Machine-learning estimates, not calculations

corundum (Al2O3), C_O–S_O complex / ML-hybrid DFT (HSE06) / binding energy (positive if they attract) (C_O(-2) + S_O(0) → C_O–S_O(-2)) 0.71 eV
β-Si3N4 (P63/m), B on Si's site next to Y on Si's site / ML-predicted hybrid DFT (HSE06) / binding energy (positive if they attract) (B_Si(0) + Y_Si(0) → B_Si–Y_Si(0)) 1.32 eV
α-Ge, Al_Ge–Cl_i complex / ML-hybrid DFT (HSE06) / binding energy (positive if they attract) (Al_Ge(-1) + Cl_i(+1) → Al_Ge–Cl_i(0)) 0.9 eV
zinc-blende SiGe (F-43m), Pd on Si's site next to a vacancy of Si, an ordered alloy / ML-hybrid DFT (HSE06) / binding energy (positive if they attract) (Pd_Si(-1) + v_Si(-1) → Pd_Si–v_Si(-2)) 0.43 eV
α-quartz SiO2, C_O–Fe_Si complex / ML-estimated hybrid DFT (HSE06) / binding energy (positive if they attract) (C_O(+2) + Fe_Si(+1) → C_O–Fe_Si(+3)) 2.83 eV
quartz-type GeO2, La_Ge–N_O complex / ML-hybrid DFT (HSE06) / binding energy (positive if they attract) (Fermi level at mid-gap) 0.42 eV
HfSiO4 (I41/amd), B_Hf–In_Si complex / ML-predicted hybrid DFT (HSE06) / binding energy (positive if they attract) (B_Hf(-3) + In_Si(-1) → B_Hf–In_Si(-4)) -0.04 eV
hafnium zirconium oxide (HfZrO4) (Pc), Va_Zr–Mn_i complex, ordered alloy / ML-estimated hybrid DFT (HSE06) / binding energy (positive if they attract) (between neutral defects) 8.48 eV